Estimates, from a fitted model

Columns: ML-estimated band gap [electronvolts]; ML-estimated enthalpy of formation [eV/atom]; ML-estimated melting point [K]; ML-estimated thermal conductivity λ [W/mK]
RbNdNb0.04P3.96O12: 6.1 -2.76 1200 1.9
EuLa₂SeS₃: 1.7 -2.46 1900 1.2
Rb2NiSO: 2.0 -1.22 1000 1.4
Rb0.53In0.8Sn0.47Se2: 1.8 -0.78 920 0.58
Hg₃SbO₄I: 2.5 -0.77 860 0.8
K₀.₅Rb₀.₅InSe₂O₆: 4.5 -1.45 1100 1.6
AgCoPS3: 1.8 -0.39 1000 1.0
La₀.₉Eu₀.₁PS: 1.1 -1.84 1800 1.6
Li0.1Na1.9Se: 2.5 -1.24 1200 2.7
Li₆ZnS₄: 4.1 -1.43 1400 4.3
ErReS₄: 0.9 -1.17 1600 3.3
CuSbPbS1.26Se1.74: 1.0 -0.35 850 0.54
Ba1.98OSr0.02Te: 2.9 -2.47 1700 1.9
Zn0.92Mn0.08In2Te4: 1.4 -0.46 1100 1.8
NaV₃H₃C₃BrO₃: 1.9 -1.10 1200 2.9
Ti₀.₉₈P₀.₀₂O₂: 3.2 -3.26 2000 6.5
InGaSe0.45S2.55: 2.6 -0.85 1200 1.3
Sr3SbP: 1.3 -1.19 1700 1.4
Na₂Ge₀.₉Si₀.₁S₃ (Cc): 3.2 -1.03 920 1.2
Bi₀.₄₆As₁.₅₄Se₂.₄S₀.₆ (Pnma): 1.3 -0.17 730 0.66
Al₂Te₂S (F-43m): 2.5 -0.89 1300 2.3
Mg₀.₃Ni₀.₇O: 3.9 -1.81 2300 16
BiI0.41Br0.59: 0.16 -0.42 630 0.60
Li2BeGeSe4: 2.5 -0.90 1100 4.3
Ba₂HgS₄.₉₇Se₀.₀₃: 2.4 -1.35 1200 0.72
Li₂SnWO₆: 3.8 -2.21 1500 3.8
FeGa₂.₃Al₀.₇ (P4₂/mnm): 0.35 -0.23 1100 3.8
CuTi₀.₂In₀.₈Te₂: 0.8 -0.36 970 1.7
SrDy₂S₄: 2.9 -2.40 2000 1.9
MgLa₂Cu₂O₆: 1.5 -2.60 1800 3.5
NaBi(Te₂O₅)₂: 3.4 -1.25 980 1.0
AgMnPS₄: 2.6 -0.55 1000 1.0